# Approximate values from a learned model (not calculations)

| Crystal | Space group | System | Theory | Remark | Result |
|---|---|---|---|---|---|
| Au<sub>4</sub>Pd<sub>3</sub>As<sub>3</sub> | P3m1 | - | ML-DFT-r2SCAN | - | formation energy per atom -0.11 eV per atom |
| SrZnF<sub>4</sub>(112)/hexagonal MoTe<sub>2</sub>(0001) interface, coincidence cell 2 | - | - | ML-r²SCAN+rVV10 | this method failed a lab check | work of separation (WoS) 0.31 J/m² |
| Gd17BiO27 | P3 | Bi vacancy | ML-DFT-HSE06 | further charges may be stable | acceptor ionization energy (0/-) 0.91 eV |
| AlGaAs (Al fraction 0.8125)/CdMgS (Cd fraction 0.1875) heterojunction, coherently strained to (001)-oriented InP | - | - | ML-HSE06 with spin–orbit coupling | this method failed a lab check | VBM of Al<sub>0.8125</sub>Ga<sub>0.1875</sub>As relative to Cd<sub>0.1875</sub>Mg<sub>0.8125</sub>S 1.91 eV |